Crystal; Symmetry; Method; Result
Mg4TiN4 (magnesium titanium nitride); P-1; ML-r2SCAN+rVV10; E_form -1.22 eV/atom
Ag(111)/ScPO4(100) interface; -; ML-r2SCAN+rVV10 with HSE06 band edges; electron injection barrier 1.95 eV
HfGe2 on top of AlP(110); -; ML-r2SCAN; interfacial energy 0.73 J/m2
LuY5W4Bi2O24; P2; ML-r2SCAN; electronic contribution to the dielectric constant from r2SCAN 4.90